Estimates, from a fitted model

Table. ML-estimated static relative permittivity.
Co2BaO4: 13
ZnSi2Ni2O7: 7.6
BaGeBiO5: 17
Bi0.9Sb0.1P3Se9: 16
FeCa2NbO6: 36
ErCa2AsO6: 14
Sr2SmPO6: 16
Ta2Rb2SrO7: 35
LaNdO3: 29
AlEuS3 (Pnma): 13
CoGaY2O6: 15
Zn3MgBa2B6S15: 9
Rb3Na8Si2H15Se17: 7.0
La12GeO20 (I23): 22
Ca4GdBi3O10 (Cm): 20
Sn7Eu6La2SrO27: 18
ZnMg2Sr2Si3O11: 8
Sr2Mg0.95Zn0.05WO6 (Fm-3m): 19
ErAsO3: 12
VCaLiO4 (R-3): 9
Sr6Nb2V2Ga2O19: 25
CoSrF4: 8.0
Ta2Nb2Cd5O15 (P-3m1): 40
BrISr: 9
Mn3(SbO3)2: 11
Na0.7Ag1.3MoO4: 9
AlMn2O4: 10
LiNO2: 5.8
Sc2Fe0.2Co0.8Te4: 24
Ba6ZrO8: 22
RuCu3Cs2O6: 10
carbon diselenide (CSe2): 4.0